{"compound": "amorphous N45Hf34Si21 oxide", "method": "ML-r²SCAN+rVV10", "remark": "a learned potential made the glass", "mass density ρm [g/cm3]": 5.10}
{"compound": "AgScSnS4", "space_group": "Imma", "method": "ML-DFT (r2SCAN)", "remark": "without LO-TO splitting", "highest-frequency Γ mode without LO–TO splitting [cm-1]": 360}
{"compound": "amorphous Hf62Ta29Co9 oxide", "method": "ML-r²SCAN+rVV10", "remark": "a learned potential made the glass", "mass density ρm [g/cm3]": 8.78}
{"compound": "β-Al1.5Ga0.5O3/β-Al1.25In0.5Ga0.25O3 on β-Al0.5In0.25Ga1.25O3(001)", "method": "an ML model of a dielectric-dependent hybrid + spin-orbit coupling", "remark": "this method failed a lab check", "band offset VBM(β-Al1.5Ga0.5O3) − VBM(β-Al1.25In0.5Ga0.25O3) [eV]": -0.18}
{"compound": "trigonal IrB", "space_group": "P-3m1", "method": "ML-PBEsol + spin-orbit coupling", "ρ(300 K) [micro-ohm cm]": 8.9}
{"compound": "Sc3Y on top of a-ZrO2", "method": "ML-DFT (r2SCAN)", "remark": "a learned potential made the glass; this method failed a lab check", "eWF [eV]": 3.58}
{"compound": "tetragonal Sc3MgRh4", "space_group": "I4/mmm", "method": "ML-DFT (r2SCAN)", "shear modulus [GPa]": 67}
{"compound": "amorphous As16S84", "method": "ML-r²SCAN+D3", "remark": "a learned potential made the glass", "E_form [eV/atom]": 0.02}